Estimated by a model fitted to DFT

Task: estimate the ML-r2SCAN+rVV10 result for Cmce Ga(001) on P-3m1 Sb2Te(0001).
Answer: work of separation W_sep 0.68 J m-2

Task: estimate the ML-r2SCAN+rVV10 result for a cubic copper disulfide (110)/orthorhombic strontium zirconate (001) junction (remark: this method failed a lab check: work of separation).
Answer: work of separation W_sep 1.27 J m-2

Q: What does ML-r2SCAN+rVV10 give for Pm-3m TaIr3(111) on P6/mmm YB2(11-20)?
A: The work of separation W_sep is 3.74 J m-2.

Q: What does ML-r2SCAN+rVV10 give for an orthorhombic nickel diantimonide (110)/tetragonal InGaAs2(100) [zincblende (110)] junction (remark: this method failed a lab check: work of separation)?
A: The work of separation W_sep is 1.15 J m-2.

Q: What does ML-r2SCAN+rVV10 give for an orthorhombic copper germanium telluride (101)/rhombohedral RbHoSe2(0001) junction (remark: this method failed a lab check: work of separation)?
A: The work of separation W_sep is 0.27 J m-2.

Task: estimate the ML-r2SCAN+rVV10 result for a cubic LaRh2(111)/tetragonal Ba4As2O(101) junction (remark: this method failed a lab check: work of separation).
Answer: work of separation W_sep 1.5 J m-2

Q: What does ML-r2SCAN+rVV10 give for a cubic YIr2(110)/rhombohedral indium fluoride (10-14) junction (remark: this method failed a lab check: work of separation)?
A: The work of separation W_sep is 3.29 J m-2.

Q: What does ML-r2SCAN+rVV10 give for a hexagonal YCu5(0001)/hexagonal hafnium(0001) junction?
A: The work of separation W_sep is 3.78 J m-2.